Q: What does ML-r2SCAN give for Ce2DyGa24Co12 (I4/mmm, #139)?
A: The volume per atom is 14.8 Å³ per atom.